To the reader: each result here is what a machine-learned model estimates the named functional would give, not a calculation or measurement. Some random noise has been added.

In ML-estimated r2SCAN+rVV10, the relaxed adhesion energy (work per area to split the interface, minimized over which surface keeps the impurity) associated with X2 oxyorthosilicate-type Y2SiO5(-111) covered first with 4.0e14 atoms/cm² of Cl and then with W(110) (remark: this method failed a lab check: a work of adhesion's change between two substrates) is 0.5 J/m2.
The ML-estimated r2SCAN prediction for the relaxed work of separation (cost per unit area of detaching the film, with the impurity on the more favourable face) of a layer of Sr(111) on a substrate of W2B(101) (CuAl2 structure) with 4.1 atoms of B per square nanometre sandwiched between them (remark: not checked against measurements) is 1.9 J/m².
In the ML-estimated r2SCAN description of Ti(0001) on AlF3(10-10) (rhombohedral trifluoride structure) with an amount of F equivalent to 0.31 ML between them (remark: not checked against measurements), the relaxed work of separation (impurity left on the energetically preferred surface) is 1.1 J/m².
For reference, the ML-estimated r2SCAN+rVV10 work of separation for Ag(001) bonded to rutile-type MgF2(110) with S at a dose of 6.1e14 cm^-2 in between (remark: this method failed a lab check: a work of adhesion's change between two substrates) is 0.5 J/m².
[ML-estimated r2SCAN] The relaxed work of separation for the Ti(0001)/rhombohedral trifluoride-type AlF3(10-10) interface with P at 0.56 monolayer coverage (remark: not checked against measurements) is 1.0 J/m2.
ML-estimated r2SCAN+rVV10 puts the work of separation (relaxed, with the impurity staying on whichever surface gives the lower energy) for Pt(111) in contact with GeO2(110) (rutile structure) across an interface containing Al at a dose of 1.3e15 cm^-2 (remark: this method failed a lab check: a work of adhesion's change between two substrates) at 1.9 J/m2.
For a layer of Ag(001) on a substrate of SrO(001) (rock salt structure) with Cl at an areal density of 7.6 nm^-2 sandwiched between them (remark: this method failed a lab check: a work of adhesion's change between two substrates), the ML-estimated r2SCAN+rVV10 interfacial work of separation is 0.8 J/m2.
Modelling pseudobrookite-type Ta3N5(110) covered first with 0.62 ML of O and then with Ag(111) (remark: not checked against measurements) with ML-estimated r2SCAN, one finds that the work of separation after relaxation is 1.3 J/m2.
For the Zn(0001)/W2C(101) (ζ-Fe2N structure) interface after the addition of F at an areal density of 8.2 nm^-2 (remark: not checked against measurements), the ML-estimated r2SCAN relaxed work of separation (cost per unit area of detaching the film, with the impurity on the more favourable face) is 0.5 J/m2.
The ML-estimated r2SCAN+rVV10 prediction for the relaxed work of separation (impurity left on the energetically preferred surface) of an interface holding O at 1.44 monolayer coverage between Na(110) and polar orthorhombic hafnia-type ZrO2(210) (remark: this method failed a lab check: a work of adhesion's change between two substrates) is about 0.44 J/m².
Entry for Nb(110) on ζ-Fe2N-type V2C(111) with 12.3 Mn atoms per square nanometre where the two meet (remark: this method has passed no lab check, and failed one on pairs that react): ML-estimated r2SCAN+rVV10 work of separation after relaxation = 5.2 J/m².
Q: What is the ML-estimated r2SCAN+rVV10 interfacial work of separation for W(110) in contact with ζ-Fe2N-type V2C(111) across an interface containing 11.2 atoms/nm² of H (remark: this method has passed no lab check, and failed one on pairs that react)? A: 3.5 J/m².
The ML-estimated r2SCAN+rVV10 functional places the relaxed work of separation (impurity left on the energetically preferred surface) for a film of Zn(0001) on W2C(101) (ζ-Fe2N structure) with a sheet density of 3.5e14 Cl atoms per cm² at the interface (remark: this method has passed no lab check, and failed one on pairs that react) at about 1.35 J/m2.
What does ML-estimated r2SCAN give for the relaxed film-substrate work of separation of Ag(001) on B-type pentoxide-type Nb2O5(111) with Si at 0.33 monolayer coverage where the two meet (remark: not checked against measurements)? 0.81 J/m².
Our ML-estimated r2SCAN estimate of the relaxed separation work for Ru(0001) in contact with PdCoO2(01-12) (delafossite structure) across an interface containing B at 0.42 monolayer coverage (remark: not checked against measurements) is 2.2 J/m².
The ML-estimated r2SCAN result for the relaxed work of adhesion of the Nb(110)/MgO(001) (rock salt structure) junction incorporating a sheet density of 7.1e14 S atoms per cm² (remark: not checked against measurements) is about 0.48 J/m2.
The interfacial work of separation obtained with ML-estimated r2SCAN+rVV10 for the Al3Sc(111)/WSi-ended W5Si3(110) (W5Si3 structure) interface after the addition of 6.7 atoms of N per square nanometre (remark: this method has passed no lab check, and failed one on pairs that react) is 2.31 J/m2.
